Machine-learning estimates, not calculations

According to estimated r2SCAN+rVV10, cubic ZrC(100) on trirutile Bi$_2$MgO$_6$(110) (remark: this method failed a lab check: work of separation) has a W$_{sep}$ of 5.5 J m⁻².